According to ML-r2SCAN+rVV10, SrTl<sub>2</sub>Ga<sub>2</sub>PbSe<sub>4</sub>S<sub>4</sub> [#2] has an electron band mass of 0.58 m_0.
At the ML-r2SCAN with HSE06 band edges level, Tl<sub>Pb</sub> in palmierite (potassium lead sulfate) (optimal growth conditions for forming the defect) (remark: further charges may be stable) shows a formation energy with the Fermi level at midgap of -0.49 eV.
According to ML-r2SCAN+D3, a-As<sub>19</sub>Ge<sub>28</sub>S<sub>53</sub> (remark: a learned potential made the glass) has a formation energy E<sub>f</sub> of -0.17 eV per atom.
At the ML-HSE level, Lu<sub>2</sub>Al<sub>2</sub>GeH<sub>2</sub>O<sub>6</sub> [#2] (remark: without LO-TO splitting) shows a highest optical phonon frequency at Γ of 2164 cm^-1.
According to ML-r2SCAN+D3, amorphous Ac18Te41S41 (remark: a learned potential made the glass) has an estimated E<sub>gap</sub> (excl. tail states) of 1.41 eV.
According to ML-r²SCAN, the (1 1 0) Pt<sub>2</sub>HSi surface [#86] has a work function of 4.90 eV.
At the ML-r²SCAN level, the (0001) face of iron zinc antimonide (Fe<sub>2</sub>ZnSb) [#164] shows a specific surface energy of 0.12 J m-2.
At the ML-r2SCAN+rVV10 level, Sr7Ga4Sb9 [Pmmn] shows a formation energy of -0.91 eV per atom.
According to ML-r2SCAN+rVV10, amorphous La63Ca26Ni11 oxynitride with 44% N (remark: a learned potential made the glass) has a density (d) of 5.37 g/cc.
According to ML-r²SCAN, lanthanum aluminum carbide (La<sub>2</sub>Al<sub>2</sub>C<sub>3</sub>) [#141] has a formation energy of -0.26 eV per atom.
At the ML-r2SCAN+rVV10 level, GeAs<sub>2</sub>S<sub>6</sub> [#146] (remark: without LO-TO splitting) shows a highest optical phonon frequency at Γ of 414 cm^-1.
At the ML-r2SCAN+rVV10 level, hexagonal PtSn(10-10) deposited on hexagonal Li<sub>3</sub>P(0001) (remark: this method failed a lab check) shows a work of interfacial separation of 1.01 J m-2.
At the ML-r²SCAN level, AuMnRuPd intermetallic [#216] shows a bulk modulus B<sub>0</sub> of 177 GPa.
According to ML-r²SCAN, Sr<sub>2</sub>Li<sub>3</sub>Cr<sub>3</sub>PdSe<sub>9</sub> [#1] has a hole mass of 2.63 m_0.
At the ML-r²SCAN level, Fe/Ga site exchange in FePt<sub>4</sub>Ga<sub>3</sub> intermetallic [#146] (charge: 0) shows an antisite pair formation energy (nearby sites) of 0.29 eV.
According to ML-r²SCAN, the (1 1 2) face of TiMo<sub>7</sub> intermetallic [#71] has a specific surface energy of 3.04 J m-2.
At the ML-HSE level, HgCdS2 [I-42d] shows a high-frequency dielectric constant of 6.44.
At the ML-r²SCAN level, the (310) surface of W3Pd2Si [P4132] shows a specific surface energy of 2.71 J m-2.
At the ML-r2SCAN, quasi-harmonic to first order level, barium rhodium silicide (BaRh<sub>2</sub>Si) [#194] shows an average linear CTE at 300 K (r2SCAN) of 10.8 ppm/°C.
At the ML-HSE level, a-Si<sub>0.71</sub>Y<sub>0.29</sub>O<sub>0.986</sub>N<sub>0.579</sub> (remark: a learned potential made the glass) shows an estimated electronic band gap taking tail states into account of 4.49 eV.
At the ML-r2SCAN+D4 level, the (0 0 1) face of titanium iron phosphide (Ti<sub>2</sub>FeP) [#11] shows a work function of 3.24 eV.
According to ML-r²SCAN, Na<sub>2</sub>SO<sub>4</sub> (anhydrous sodium sulfate) [#70] (temperature: 300 K) has a lattice contribution to thermal conductivity in the isotopically pure limit of 1.85 W/(m K).
According to ML-r2SCAN+rVV10, the (11-22) face of thulium rhodium silicide (Tm<sub>2</sub>RhSi<sub>3</sub>) [#194] has a work function of 3.95 eV.
At the ML-r2SCAN+rVV10 with HSE06 band edges level, a tetragonal TaO<sub>2</sub>(100) contact on rhombohedral YOF(0001) (remark: this method failed a lab check) shows a Φ<sub>Bn</sub> of 2.11 eV.
According to ML-r2SCAN with hybrid band edges, a-Al<sub>0.9</sub>Si<sub>0.1</sub>O<sub>1.55</sub> in contact with MoS<sub>2</sub> monolayer (remark: a learned potential made the glass; this method failed a lab check) has a conduction band discontinuity (insulator minus the semiconductor) of 2.25 eV.
According to ML-r2SCAN+rVV10, P42/mnm RuO2(110) on Fm-3m Rb2S(110) (remark: this method failed a lab check) has a work of interfacial separation of 1.14 J m-2.
According to ML-r2SCAN+rVV10, bismuth tin telluride (BiSn<sub>4</sub>Te<sub>5</sub>) [#87] has a plasma energy of 4.00 eV.
According to ML-r2SCAN with HSE06 band edges, YAg/InAlAs<sub>2</sub>(001) (remark: this method failed a lab check) has a Φ<sub>Bn</sub> of 0.17 eV.
According to ML-r²SCAN, ScGeBO<sub>5</sub> [#144] has an estimated band gap E<sub>g</sub> of 4.59 eV.
At the ML-r²SCAN level, the (10-10) Hf<sub>3</sub>Ti<sub>2</sub>B<sub>8</sub>Sb surface [#187] shows a work function of 4.05 eV.
At the ML-r2SCAN with HSE06 band edges level, In<sub>Cu</sub> in copper mercury indium telluride (CuHg<sub>2</sub>InTe<sub>4</sub>) [#31] (remark: further charges may be stable) shows a trap level E<sub>t</sub> − E<sub>v</sub> (+/0) of 0.54 eV.
According to ML-HSE06+D3, a neutral Se vacancy in MgMn2Se3 [C2/m] (Se-rich) has a ΔE<sub>f</sub> of 3.80 eV.